Surrogate-model predictions:

ML-r²SCAN+rVV10 predicts that H$_2$SO$_3$ (space group #19) has a Debye temperature of 313 K.
ML-r2SCAN gives La3Y2Si5 (space group Cmcm) a Debye temperature of 360 K.
ML-r2SCAN gives the Mn-Pt-Al compound Mn$_2$Pt$_3$Al (space group #65) a Debye temperature of 343 K.
ML-r²SCAN+rVV10 gives the tantalum selenide TaSe$_3$ (space group #11) a Debye temperature of 223 K.